Estimates, from a fitted model

For each compound: ML-estimated dielectric constant; ML-estimated band gap [electron volts]; ML-estimated indentation hardness [GPa]
EuICl, 9.0, 3.07, 0.90
Eu0.5Sr0.5O, 19.0, 1.72, 5.4
La1.5Y0.5O3, 17.5, 5.22, 6.5
K2ZnO2 (Pbcn), 9.1, 3.69, 2.19
Cr4InGaO9, 12.2, 2.94, 14.9
TaSiRhO6, 13.7, 2.50, 13.6
Sr4ErAs3O10, 11.1, 3.79, 3.96
CsBa2SbF10, 7.4, 6.57, 1.37